Estimates for ideal, clean interfaces

When a Rh(001)/C(111) (diamond structure) stack is calculated with ML-predicted r2SCAN+rVV10 (remark: this method failed its lab check), the work of separation is 2.89 J/m².

We ran ML-predicted r2SCAN+rVV10 on a film of Nb3Sn(100) (Pm-3n) on Mg(10-10) (P6_3/mmc) and found that its work of separation is 2.33 J/m².

When a film of Be(0001) (P6_3/mmc) on Cu3TaTe4(110) (P-43m) is calculated with ML-predicted r2SCAN+rVV10 (remark: this method failed a lab check: work of separation), the work of separation is 0.72 J/m².

When a Ca(111)/BaSO4(100) (baryte type) stack is calculated with ML-predicted r2SCAN+rVV10 (remark: this method failed a lab check: a work of adhesion's change between two substrates), the work of separation is 1.03 J/m².

We ran ML-predicted r2SCAN+rVV10 on a film of VP(10-10) (P6_3/mmc) on LuNiSb(100) (F-43m) (remark: this method failed a lab check: work of separation) and found that its work of separation is 2.43 J/m².

When a film of Ca(100) (Fm-3m) on CaMoO4(001) (I4_1/a) is calculated with ML-predicted r2SCAN+rVV10 (remark: this method failed a lab check: work of separation), the work of separation is 1.47 J/m².

When C2/m Ni3Sn4(001) on C2 Ni5Ge3(100) is calculated with ML-predicted r2SCAN+rVV10, the work of separation is 2.65 J/m².

We ran ML-predicted r2SCAN+rVV10 on a film of NiAl(110) (Pm-3m) on MgWO4(110) (P2/c) (remark: this method failed a lab check: work of separation) and found that its work of separation is 1.01 J/m².